Surrogate-model predictions

* PrHg(110)/Ta2C(0001): ML-predicted r²SCAN+rVV10 work of separation 2.84 J/m²